Estimates from a network trained on simulations for real and hypothetical materials (not simulated directly):

Hf2Ni3Au (P4mm, #99) by ML-r2SCAN -> ratio of bulk modulus to shear modulus 2.7
Fe6Au5Ge (P1) by ML-r2SCAN -> ratio of bulk modulus to shear modulus 4.0